Estimated by a model fitted to DFT

* Fm-3m Pt(100) on Cmcm CaSO4(001): ML-estimated r²SCAN+rVV10 (remark: this method failed a lab check: work of separation) W_sep 0.47 J/m2
* NiSb(10-10) on top of CuInO2(01-12): ML-estimated r²SCAN+rVV10 (remark: this method failed a lab check: work of separation) W_sep 0.64 J/m2
* AlN(10-10) on top of SrCO3(001): ML-estimated r²SCAN+rVV10 W_sep 2.11 J/m2
* hexagonal BN(0001) on top of Sc2Si2O7(110): ML-estimated r²SCAN+rVV10 W_sep 0.31 J/m2
* P4/mmm FeNi(001) on Pnma Cr3C2(101): ML-estimated r²SCAN+rVV10 W_sep 4.97 J/m2
* Ir2P(110) on top of NbPd3(112): ML-estimated r²SCAN+rVV10 W_sep 3.93 J/m2
* Mo(110) on top of Ta2N(0001): ML-estimated r²SCAN+rVV10 W_sep 6.23 J/m2
* MgWO4(010) (wolframite type)–TiAl(101) interface: ML-estimated r²SCAN+rVV10 (remark: this method failed a lab check: a work of adhesion's change between two substrates) W_sep 1.44 J/m2